Estimated by a model fitted to DFT

1. Ge(111)/CsBr(110): ML-predicted r2SCAN+rVV10 ideal work of separation 0.36 J/m²